Estimates, from a fitted model

Columns: ML-estimated tensile modulus [gigapascals]; ML-estimated atomic volume [Å³]
Ti0.7V0.3C is 480 9.98
As0.0348Os0.39SiTa0.5452V0.03 is 280 14.47
Ge0.93Sn0.07Te is 50 27.6
Al0.8Co6.17Ge0.15W0.88 is 260 11.54
OTiB is 340 9.09
V2GaSi (P63/mmc) is 220 14.20
Gd5Co7P9Ru3 is 200 14.88
Co13Zn126 is 120 14.18